Machine-learning estimates, not calculations

We ran ML-estimated r2SCAN+rVV10 on cubic PbTiO3(110) with a GaAs(110) overlayer and found that its ideal work of separation (W_sep) is 1.4 J/m^2.